crystal & space group & method & estimated bandgap energy [eV] \\
\hline
LiSrBeMg$_2$ScN$_4$ & P2$_1$/m & ML-HSE06 & 2.92 \\
CsSPb$_2$Bi$_2$ & Imm2 & ML-HSE06 & 0.00 \\
ScZn$_8$In$_7$As$_8$S$_8$ & P1 & ML-HSE06 & 1.41 \\
Be$_4$P$_2$S & I$\bar{4}$m2 & ML-HSE06 & 1.65 \\
KSiH$_3$ & Pnma & ML-HSEsol & 3.03 \\
K$_2$Li$_2$Zn$_3$S$_5$ & I$\bar{4}$ & ML-HSE06 & 3.74 \\
La$_{15}$Sc$_5$Sb$_4$S$_{16}$ & Cccm & ML-HSE06 & 0.00 \\
C$_8$H$_6$ClBr$_3$O & Pnma & ML-HSE06 & 4.40 \\
Mg$_{18}$Ti$_2$MnGa$_2$FeO$_{24}$ & P4/mmm & ML-HSE06 & 1.29 \\
Se$_9$H$_{10}$Y$_4$O$_3$ & P$\bar{1}$ & ML-HSE06 & 2.66 \\
BaAgCuSiTe4 & P21/c & ML-HSE06 & 1.38 \\
C$_{18}$H$_{34}$Ge$_2$FeN$_2$ & P$\bar{1}$ & ML-HSE06 & 4.25 \\
Ag$_3$IrBr$_7$ & Cm & ML-HSE06 & 0.05 \\
K$_2$NaSb & P6$_3$/mmc & ML-HSE06 & 1.06 \\
IrAs$_2$ & Fdd2 & ML-HSE06 & 0.99 \\
Na3OI & Pm-3m & ML-HSE06 with spin-orbit coupling & 3.46 \\
GdHf6TaO16 & P1 & ML-HSE06 & 5.45 \\
Cu$_6$NbVSe$_8$ & P$\bar{4}$2m & ML-HSE06 & 1.80 \\
V$_9$Se$_8$ & P1 & ML-HSE06 & 0.78 \\
Ba$_2$CoNbO$_6$ & Cc & ML-HSE06 & 2.83 \\
Ti$_2$O(PO$_4$)$_2$ & Pm$\bar{3}$m & ML-HSE06 & 4.24 \\
CsV$_2$AgPb$_2$O$_8$ & C2/c & ML-HSE06 & 3.91 \\
Ba$_3$Mn$_2$Ta$_2$O$_{12}$ & Pn$\bar{3}$m & ML-HSE06 & 2.48 \\
K$_4$Ba$_8$SbAs$_3$O$_4$ & Pm & ML-HSE06 & 1.57 \\